Estimates, from a fitted model

ML-estimated a lattice parameter [ångströms]:
ErCu2Ge2 (I4/mmm, #139) is 4.013
AgAl2 (Pa-3, #205) is 6.54
Ba4Sb3 (I-43d) is 10.65
LuFe0.97Cr0.03AsN (P4/nmm, #129) is 3.594
Cu3BN (P6_3/mmc, #194) is 3.910
Cu3(FeS)2 (R-3m, #166) is 5.909
Ho4.4RhMg0.6 (F-43m, #216) is 12.72
Sr6MnO8 (Fm-3m, #225) is 9.97
B0.75Zr0.25 (R-3m, #166) is 3.906
TaReGe0.9Sb0.1 (P-62m, #189) is 6.98
SiB4H8Cl4 (P-42_1c, #114) is 9.75
SmCoBiO (P4/nmm) is 4.035
Ga0.5857In2.3428Ni2.0495Fe0.022 (P-3m1) is 4.608
Cu2InNbO6 (R3) is 5.384
Ba2MnO4 (I4/mmm) is 4.534
Sr5Gd8Mn4O21 (I4/m, #87) is 9.10